Machine-learning estimates, not calculations

* KF (100) [Fm-3m]/Ca2Ge (001) [Pnma] interface: ML-predicted r²SCAN+rVV10 work of separation 0.45 J/m²
* Fm-3m PbS(110) on P21/c As2Se3(010): ML-predicted r²SCAN+rVV10 work of separation 0.4 J/m²